crystal	space group	case	theory	remark	result
Zn2In	P63/mmc	(10-10) surface	ML-RPBE	-	adsorption energy of H by RPBE 0.39 eV
orthorhombic Mg-In compound Mg2In	Pnma	-	ML-r2SCAN	-	phonon-limited resistivity at 300 K 13.1 μΩ cm
monoclinic Na2CaTaAs3 (sodium calcium tantalum arsenide)	P2_1	In_Ca	ML-r2SCAN+rVV10 with HSE06 band edges	further charges may be stable	transition level above valence band (+1/0) 0.93 eV
monoclinic Na3BN2	P2_1/c	Vac_N	ML-r2SCAN with HSE06 band edges	further charges may be stable	transition level above valence band (+1/0) 2.70 eV
GaSe	P-6m2	Cl on Se's site, in the growth that favours it most	ML-r2SCAN+rVV10 with HSE06 band edges	further charges may be stable	formation energy with Fermi level in mid gap 1.20 eV
La0.5Bi0.5Al0.5Sc0.5O3/La0.5Bi0.5InO3 heterostructure on LaScO3(001)	-	-	an ML model of a dielectric-dependent hybrid + spin-orbit coupling	this method failed a lab check	hole barrier from the first layer into the second -0.24 eV
Zn0.625Cd0.375Se0.3125Te0.6875/Al0.3125Ga0.6875As0.25Sb0.75 heterostructure on In0.425Ga0.575As(001)	-	-	ML-HSE06 + spin-orbit coupling	this method failed a lab check	hole barrier from the first layer into the second -0.63 eV
Mg0.59Ba0.41O glass	-	-	ML-r2SCAN	a learned potential made the glass	static dielectric constant 14.1